ML-r²SCAN+rVV10 with HSE06 band edges gives N on S's site in GeS (Pnma) (in the growth that favours it most) (remark: further charges may be stable) a ΔHf (EF = E_VBM + Eg/2) of 1.71 eV.
an ML model of the study of a defect (r²SCAN, against HSE06's band edges) gives Pb on Bi's site in Bi14O20(SO4) (Cm) (remark: further charges may be stable) a defect formation enthalpy at mid-gap EF under the growth conditions most favourable to the defect of 0.08 eV.
an ML model of the study of a defect (r²SCAN+rVV10, against HSE06's band edges) predicts that interstitial H in SnS (Cmcm) (remark: further charges may be stable) has a defect formation enthalpy at mid-gap EF under the growth conditions most favourable to the defect of 1.51 eV.
ML-r²SCAN+rVV10 with HSE06 band edges gives Zn vacancy in Zn3Cd8Te7Se4 (P21) (in the growth that favours it most) (remark: further charges may be stable) a ΔHf (EF = E_VBM + Eg/2) of 1.06 eV.
ML-r²SCAN with HSE06 band edges gives H_{i} in Zn4SeS3 (P-43m, no. 215) (at the chemical potential limit most favorable to the defect) (remark: further charges may be stable) a ΔHf (EF = E_VBM + Eg/2) of 1.99 eV.
ML-r²SCAN with HSE06 band edges gives Cr_{i} in LiLa2CrO6 (lithium lanthanum chromium oxide) (P-1, no. 2) (at the chemical potential limit most favorable to the defect) (remark: further charges may be stable) a ΔHf (EF = E_VBM + Eg/2) of 1.15 eV.
ML-r²SCAN+rVV10 with HSE06 band edges gives As_{Se} in La2Se2S (R3m, no. 160) (at the chemical potential limit most favorable to the defect) (remark: further charges may be stable) a ΔHf (EF = E_VBM + Eg/2) of 1.08 eV.
ML-r²SCAN+rVV10 with HSE06 band edges predicts that N on Se's site in Mg3HgSe4 (P-43m) (in the growth that favours it most) (remark: further charges may be stable) has a ΔHf (EF = E_VBM + Eg/2) of 3.31 eV.